Machine-learning estimates, not calculations

Within ML-predicted HSE06, the Fe_Al-Hf_Al pair in theta-Al2O3 is found to have a complex binding energy, Fe_Al(-1) + Hf_Al(-1) → Fe_Al–Hf_Al(-2) of 0.38 eV. Mg on Ga's site next to interstitial Co in β-Ga2O3 was studied in ML-predicted HSE06, where its energy lowering upon pairing, Mg_Ga(0) + Co_i(+2) → Mg_Ga–Co_i(+2) equals 0.64 eV. Within ML-estimated HSE06, Re in place of one La atom beside Nb at a La site in hexagonal La2O3 is found to have a binding energy of the +2 complex of 0.56 eV. Within ML-predicted HSE06, the first-neighbour pair formed by La on the B sublattice and Si at a site normally held by B in bulk hexagonal BN is found to have an energy gain upon La_B(0) + Si_B(+1) → La_B–Si_B(+1) of 0.62 eV. Within estimated HSE06, Be replacing a Si atom paired with substitutional Ga on the Si sublattice in β-Si3N4 is found to have a binding energy (positive if they attract) (Be_Si(0) + Ga_Si(-1) → Be_Si–Ga_Si(-1)) of 0.45 eV. Within ML-predicted HSE06, the Li_i defect with an interstitial C atom as its nearest neighbour in diamond cubic Si (Fd-3m) is found to have a charge-neutral pair binding energy of 1.34 eV. Interstitial K beside Ta replacing a Ga atom in zinc-blende GaP was studied in ML-predicted HSE06, where its binding energy of the complex formed via Ta_Ga(-1) + K_i(+1) → Ta_Ga–K_i(0) equals 0.62 eV. Within ML-estimated HSE06, a strontium atom occupying a magnesium site paired with substitutional tellurium on the oxygen sublattice in rock-salt MgO is found to have a fixed-charge binding energy (q = +1) of 0.41 eV. Within ML-estimated HSE06, the Pd_C-Cu_i pair in 4H-SiC is found to have a binding energy (positive if they attract) (Fermi level at the conduction band's bottom) of 0.87 eV. The C_Zr-K_i pair in monoclinic ZrO2 was studied in ML-predicted HSE06, where its binding energy (attraction positive) for C_Zr(+1) + K_i(+1) → C_Zr–K_i(+2) equals 0.96 eV. Within estimated HSE06, the nearest-neighbour pair of the Sc vacancy and the Cu interstitial in cubic Sc2O3 is found to have a charge-conserving binding energy for v_Sc(-3) + Cu_i(+1) → v_Sc–Cu_i(-2) of 2.37 eV. Within ML-HSE06, scandium at a gallium site next to a sodium interstitial in wurtzite GaN is found to have a complex binding energy for total charge +1 of 0.11 eV.